Estimates, from a fitted model

For each compound: ML-estimated average atomic volume [Å^3]; ML-estimated shear modulus [GPa]; ML-estimated heat conductivity [W/(m K)]
V3H15C3Se4N3 | 11.37 12.3 2.24
CsCrCuF6 (space group P2_1/c) | 15.51 18.7 1.34
PtAu3 | 16.31 34.5 158
cesium titanium trichloride | 27.8 10.4 0.79
Ba10Al2ClI25 | 42.9 8.4 0.439
SmSeF | 19.26 47.2 3.13
TiGeO4 | 10.06 97 4.97
Sr4RuZr3O12 | 13.39 80 3.02
CsCuAgSO5 | 15.63 16.1 0.98
Zn3P2H2O9 | 10.97 31.9 2.75
Gd2B6H6O15 (space group C2/c) | 9.31 40.8 3.09
Mg0.94Sr0.06TiO3 | 10.24 96 4.37
HoAl2InNi4W | 15.04 68 16.2
Gd0.4Dy1.6Sn2O7 | 12.73 94 2.32
SbSeF5 | 17.57 9.7 1.01
Sb7Te8F35 | 18.28 11.4 0.89